ML-r²SCAN+rVV10 predicts that C11H19Cl2NO3GeS2 in P-1 has a hole effective mass mp* of 10.2 mₑ. ML-r²SCAN gives ZnLu2GeO6 in R3 a hole effective mass mp* of 3.3 mₑ.